Task: estimate the ML model of a learned potential result for a-Ga–O–N (43.2 at.% Ga, 40.9 at.% O and 15.9 at.% N).
Answer: ρ_mass 4.4 g cm⁻³